Estimates for ideal, clean interfaces

Formula & Method & Work per unit area to separate the interface into two free surfaces [J m-2] \\
\hline
Tc(10$\bar{1}$1)/FeCo(110) & ML-r2SCAN+rVV10 & 5.07 \\
cubic La(111)/PtGe$_2$(101) & ML-r2SCAN+rVV10 & 2.88 \\